Estimates, from a fitted model

# ML-estimated lattice constant a [angstroms]; ML-estimated thermal conductivity [W/(m K)]
tetragonal Zr<sub>5</sub>AlSb<sub>2</sub> (I4/mcm), 9.14, 8.2
rhombohedral MgAg<sub>4</sub>Sb<sub>2</sub> (R-3m), 4.718, 15.8
cubic La<sub>0.55</sub>Sr<sub>0.45</sub>B<sub>6</sub> (Pm-3m), 6.165, 45.9
SnNaPO (P4/nmm), 4.183, 2.81
Tm2ZnO4 (Fd-3m), 8.15, 5.1
tetragonal Sr<sub>2</sub>BeSi<sub>2</sub>O<sub>7</sub> (P-42<sub>1</sub>m), 7.75, 2.70
rhombohedral MgAsH<sub>13</sub>S<sub>9</sub> (R3), 11.08, 1.50
cubic Ti<sub>3.87</sub>Zr<sub>0.9785</sub>Sn<sub>0.0515</sub>Nb<sub>0.06</sub>Hf<sub>0.03</sub>C<sub>4.72</sub> (Fm-3m), 4.838, 27.6